BaBiBTe4S4O12 (space group C2/m, monoclinic) / ML-r²SCAN / phonon cut-off frequency ν_max 1246 cm-1
Ca3GeH2 (space group Cmcm, orthorhombic) / ML-r²SCAN / phonon cut-off frequency ν_max 1297 cm-1
Ag2MgSiSe4 (space group P-1) / ML-r²SCAN / phonon cut-off frequency ν_max 438 cm-1
Mg3B7O13Cl (space group R3c, rhombohedral) / ML-r²SCAN+U / phonon cut-off frequency ν_max 1419 cm-1
Zn5In2Te8 (zinc indium telluride) (space group P2_1/c, monoclinic) / ML-r²SCAN+rVV10 / phonon cut-off frequency ν_max 216 cm-1
K5Pr2B3O10 (space group R-3c, rhombohedral) / ML-r²SCAN / phonon cut-off frequency ν_max 1318 cm-1
K2Ga2S7 (space group C2/c) / ML-r²SCAN / phonon cut-off frequency ν_max 488 cm-1
IrSnSe (iridium tin selenide) (space group P2_1/c, monoclinic) / ML-r²SCAN / phonon cut-off frequency ν_max 259 cm-1
K3NbSe4 (space group P-43m) / ML-r²SCAN+rVV10 / phonon cut-off frequency ν_max 318 cm-1
Li4CaV2Zn2O11 (space group P-1, triclinic) / ML-r²SCAN / phonon cut-off frequency ν_max 996 cm-1
Cu(NH3)2Cl (space group C2/c, monoclinic) / ML-r²SCAN+rVV10 / phonon cut-off frequency ν_max 3520 cm-1
BaBiO(LaO3) (space group Pnma) / ML-r²SCAN / phonon cut-off frequency ν_max 639 cm-1
Pd5ZnSb3 (palladium zinc antimonide) (space group Cmmm, orthorhombic) / ML-r²SCAN / phonon cut-off frequency ν_max 200 cm-1
CeCr2Te4 (cerium chromium telluride) (space group Fd-3m, cubic) / ML-r²SCAN+rVV10 / phonon cut-off frequency ν_max 214 cm-1
Sr6Te3Se2S (space group C2/m, monoclinic) / ML-r²SCAN+rVV10 / phonon cut-off frequency ν_max 220 cm-1
Li4YPu2ScO12 (space group P2_1/c, monoclinic) / ML-r²SCAN / phonon cut-off frequency ν_max 780 cm-1
NaSiO2 (space group P6_3/mmc, hexagonal) / ML-r²SCAN / phonon cut-off frequency ν_max 1060 cm-1
Ga4SiSb2Se (space group I-42m, tetragonal) / ML-r²SCAN+rVV10 / phonon cut-off frequency ν_max 386 cm-1
Li6MoN4 (lithium molybdenum nitride) (space group P4_2/nmc, tetragonal) / ML-r²SCAN / phonon cut-off frequency ν_max 881 cm-1
Ta4Si3GeRh4O24 (space group P-31c) / ML-r²SCAN / phonon cut-off frequency ν_max 993 cm-1
TiGa4Al5 intermetallic (space group P4/mmm, tetragonal) / ML-r²SCAN / phonon cut-off frequency ν_max 334 cm-1
DySe5 (dysprosium selenide) (space group P2_1/m, monoclinic) / ML-r²SCAN / phonon cut-off frequency ν_max 267 cm-1
InCr2S4 (indium chromium sulfide) (space group Fd-3m, cubic) / ML-r²SCAN / phonon cut-off frequency ν_max 359 cm-1
Mg2In2Se4Te (space group P-3m1, trigonal) / ML-r²SCAN+rVV10 / phonon cut-off frequency ν_max 299 cm-1
Cs2CaI3Br (space group Immm) / ML-r²SCAN+rVV10 / phonon cut-off frequency ν_max 236 cm-1
Nb4Ir3Rh9 (space group Pm-3m) / ML-r²SCAN / phonon cut-off frequency ν_max 250 cm-1
Hf2FePtSb2 (hafnium iron platinum antimonide) (space group P-1, triclinic) / ML-r²SCAN / phonon cut-off frequency ν_max 289 cm-1
SrZnOS (space group P63mc) / ML-r²SCAN / phonon cut-off frequency ν_max 617 cm-1
Y6Bi2Te6MoO9 (space group C2) / ML-r²SCAN / phonon cut-off frequency ν_max 640 cm-1
BaNa2CaAl2H12 (space group P2_1/c, monoclinic) / ML-r²SCAN / phonon cut-off frequency ν_max 1720 cm-1
Nd5O2NS4 (space group P-1) / ML-r²SCAN / phonon cut-off frequency ν_max 582 cm-1
Hf5Sb3As (space group P6_3/mcm, hexagonal) / ML-r²SCAN / phonon cut-off frequency ν_max 232 cm-1